Estimated by a model fitted to DFT

estimated r2SCAN predicts that Pd migration by the interstitial mechanism in HfO2 in P21/c (monoclinic, charge +2) has a migration barrier of 3.73 eV.
ML-predicted r2SCAN predicts that Rh-vacancy-assisted migration of Rh-site O in Rh in Fm-3m (fcc) has a migration barrier of 1.29 eV.
surrogate HSE06 predicts that the Sn_Si-Fe_i complex in low quartz (SiO2) (remark: shallow levels aren't counted) has a (+1/0) CTL below the CBM of 4.06 eV.
ML-estimated HSE06 gives Ag on Ga's site next to interstitial Ga in β-Ga2O3 in C2/m an E_bind for neutral defects (energy released on pairing) of 7.08 eV.
ML-predicted HSE06 gives the Be_Si-Ta_Si complex in beta-Si3N4 (remark: shallow levels aren't counted) a (+1/0) CTL above the VBM of 0.16 eV.
ML-estimated HSE06 predicts that Mn on Zn's site next to Sn on Zn's site in wurtzite ZnO in P63mc (remark: shallow levels aren't counted) has a (+3/+2) CTL above the VBM of 0.06 eV.
surrogate HSE06 gives the C_F-C_i complex in fluorite CaF2 an E_bind for C_F^-1 + C_i^-1 ⇌ (C_F-C_i)^-2 (energy released on pairing) of 1.55 eV.
ML-estimated HSE06 gives the Ga_Al-Sn_Al complex in wurtzite AlN in P63mc (remark: shallow levels aren't counted) a (+1/-1) CTL above the VBM of 4.49 eV.
ML-HSE06 gives the Mo_La-v_La complex in A-La2O3 an E_bind for Mo_La^+1 + v_La^-3 ⇌ (Mo_La-v_La)^-2 (energy released on pairing) of 0.63 eV.
estimated HSE06 predicts that the N_O-Zr_Mg complex in periclase (MgO) has an E_bind for N_O^-1 + Zr_Mg^+2 ⇌ (N_O-Zr_Mg)^+1 (energy released on pairing) of 1.9 eV.
ML-estimated r2SCAN predicts that O-vacancy-assisted migration of O-site As in Sc2O3 in Ia-3 (bixbyite, singly negative) has a migration barrier of 2.97 eV.
ML-predicted r2SCAN gives Ni-vacancy-assisted migration of Ni-site Fe in Ni in Fm-3m (fcc) a migration barrier of 1.2 eV.
estimated HSE06 predicts that a vacancy of O next to interstitial Cu in bixbyite In2O3 in Ia-3 (remark: shallow levels aren't counted) has a (+3/+1) CTL above the VBM of 2.03 eV.
surrogate HSE06 gives the v_N-Cr_i complex in wurtzite GaN in P63mc (remark: shallow levels aren't counted) a (+1/0) CTL below the CBM of 0.69 eV.
surrogate HSE06 gives the Re_C-K_i complex in 4H-SiC an E_bind for Re_C^-1 + K_i^+1 ⇌ (Re_C-K_i)^0 (energy released on pairing) of 1.03 eV.
estimated r2SCAN predicts that interstitial Ta (Ta_i) diffusion in HfZrO4 in Pc (ordered ferroelectric, doubly positive) has a migration barrier of 2.27 eV.
ML-predicted HSE06 predicts that Cu on B's site next to La on B's site in BN in F-43m (remark: shallow levels aren't counted) has a (-1/-2) CTL above the VBM of 3.37 eV.
estimated HSE06 predicts that a substitutional vanadium atom paired with a Cu interstitial in Si-I has an E_bind for vanadium_Si^+1 + Cu_i^+1 ⇌ (vanadium_Si-Cu_i)^+2 (energy released on pairing) of 0.03 eV.
estimated HSE06 predicts that the F_O-P_Al complex in sapphire (Al2O3) has an E_bind for F_O^+1 + P_Al^-4 ⇌ (F_O-P_Al)^-3 (energy released on pairing) of 3.1 eV.
ML-predicted r2SCAN predicts that C migration by the vacancy mechanism in ZnSe in F-43m (zinc-blende, on Se's site, paired with a vacancy of Se, charge -2) has a migration barrier of 2.28 eV.
ML-HSE06 gives the O_C-Co_i complex in C in Fd-3m an E_bind for O_C^-1 + Co_i^0 ⇌ (O_C-Co_i)^-1 (energy released on pairing) of 4.75 eV.
estimated HSE06 gives Be-vacancy-assisted migration of Be-site Zr in BeO in P63mc (wurtzite, doubly negative) a migration barrier of 2.48 eV.
ML-estimated HSE06 predicts that interstitial P (P_i) diffusion in Ge in Fd-3m (diamond-cubic, singly negative) has a migration barrier of 0.67 eV.
ML-estimated HSE06 gives the Fe_Hf-Sc_Hf complex in zircon-type HfSiO4 an E_bind for p-type limit, EF = Ev (energy released on pairing) of -0.06 eV.
ML-predicted HSE06 predicts that As on Zn's site next to P on S's site in zinc-blende ZnS in F-43m (remark: shallow levels aren't counted) has a (0/-2) CTL above the VBM of 2.83 eV.
surrogate HSE06 gives the Mn_Mo-W_Mo complex in 2H-MoS2 in P63/mmc (remark: shallow levels aren't counted) a (+1/0) CTL above the VBM of 0.32 eV.
ML-estimated HSE06 predicts that the F_As-C_i complex in zinc blende GaAs (remark: shallow levels aren't counted) has a (0/-1) CTL above the VBM of 1.21 eV.
estimated HSE06 gives the Mo_Y-S_O complex in cubic Y2O3 in Ia-3 (remark: shallow levels aren't counted) a (+3/+2) CTL above the VBM of 1.88 eV.
surrogate r2SCAN predicts that Mg migration by the vacancy mechanism in Ta in Im-3m (bcc, on Ta's site, paired with a vacancy of Ta) has a migration barrier of 0.8 eV.
ML-estimated HSE06 gives Ag on Sn's site next to interstitial C in rutile SnO2 in P42/mnm an E_bind for neutral defects (energy released on pairing) of 6.58 eV.
ML-estimated r2SCAN predicts that Y-vacancy-assisted migration of Y-site W in YOF in R-3m (rhombohedral, doubly negative) has a migration barrier of 3.39 eV.
ML-predicted HSE06 gives the B_Ge-N_O complex in hexagonal GeO2 (remark: shallow levels aren't counted) a (0/-1) CTL below the CBM of 2.43 eV.